Machine-learning estimates, not calculations

Formula, Space group, System, Method, Remark, Result
cubic carbon, Fd-3m, N-O pair (N_C–O_C), ML-estimated HSE06, -, "association energy (EF at midgap, positive if bound) 2.95 eV"
wurtzite GaN, P63mc, Ag on Ga's site next to Mg on Ga's site, ML-HSE06, -, "association energy (Ag_Ga^{×} + Mg_Ga′ → (Ag_Ga–Mg_Ga)′, positive if bound) 0.17 eV"
zircon-type hafnium(IV) silicate, -, Ga-Na pair (Ga_Si–Na_i), estimated HSE06, -, "association energy (Ga_Si^{×} + Na_i^{•} → (Ga_Si–Na_i)^{•}, positive if bound) 0.36 eV"
m-zirconium(IV) oxide, -, I-Zr pair (I_O–Zr_O), ML-HSE06, shallow levels aren't counted, (+/0) defect level above the top of the valence band 4.49 eV
diamond cubic elemental silicon, -, Ag-Re pair (Ag_Si–Re_Si), surrogate HSE06, shallow levels aren't counted, (2+/+) defect level below the bottom of the conduction band 0.97 eV
monoclinic gallium sesquioxide, -, Ag-In pair (Ag_Ga–In_Ga), ML-estimated HSE06, shallow levels aren't counted, (2+/+) defect level above the top of the valence band 0.18 eV
2H-aluminium nitride, -, Fe-H pair (Fe_Al–H_i), ML-predicted HSE06, -, "association energy (EF at the CBM, positive if bound) -0.21 eV"
α-Al2O3, R-3c, S on O's site next to interstitial C, ML-HSE06, shallow levels aren't counted, (4+/2+) defect level above the top of the valence band 2.3 eV